These calculated values have been blurred a little, so none is exact.

If you need the hole barrier from the first layer into the second for the interface of Al₀.₃₇₅Ga₀.₆₂₅As₀.₃₇₅P₀.₆₂₅ with GaP on a (110) GaP substrate, approximate HSE06+SOC gives 0.07 eV.
Our approximate HSE06 estimate of the binding energy (positive if they attract) (between neutral defects) for the P_Te-P_Te complex in zincblende ZnTe is -0.13 eV.
The approximate r2SCAN free energy of segregation to grain boundaries for gold containing dissolved fluorine at 600 kelvin is -0.23 eV.
With the approximate r2SCAN with HSE06 band edges functional, the hole barrier for the TaC/Ge(110) metal-semiconductor junction (remark: this method failed its lab check) works out to -0.07 eV.
Estimated partition energy (inside Ge less inside Si) for Bi in place of Ge or Si at the interface of Ge on Si(110) (1.59×10¹⁴ per cm²) (approximate HSE06): -0.05 eV.
Result for an Y_Zr center in ordered Hf₀.₅Zr₀.₅O₂ (Pc, no. 7, ordered arrangement of the alloy atoms) (remark: the host may rearrange around Y_Zr(+1)), approximate HSE06 level, transition level below conduction band (+1/0): about 5.41 eV.
Estimated energy relative to the main interface site (as an interstitial, in the interface) for the In₀.₅Ga₀.₅P/GaAs(001) heterojunction with an interfacial Cu interstitial (areal density 1.56 × 10¹⁴ cm⁻²) (approximate r2SCAN): about 0.02 eV.
